At room temperature, Br0.2Cl0.8F3 has an ML-estimated bandgap of 4.36 electronvolts.
Inset: Fe1 O9 Sc1 Te3; ML-estimated bulk modulus B = 41 GPa.
Meanwhile, the ML-estimated volume per atom of CaBe1.88Cd0.12Ge2 (calcium beryllium cadmium germanide) is 16.55 Å³.
If I recall correctly, Ba0.92Ni4Sb8.33Sn3.67 has an ML-estimated incompressibility of 75 gigapascals.
Q: What is the ML-estimated bulk modulus B of Br4 N4 Pb1 S2?
A: 25.0 GPa.
Using Mo0.19W0.81Se1.38S0.62? Its ML-estimated band gap is 1.77 eV.
yeah MnNTi2 has an ML-estimated bulk modulus B of 175 GPa
Property summary for InNi4As3.9Br2.1: ML-estimated heat conductivity, 9 W/(m K).
Yes — the room-temperature ML-estimated static permittivity of Gd2MnSnO6 (gadolinium manganese tin oxide) is 7.6.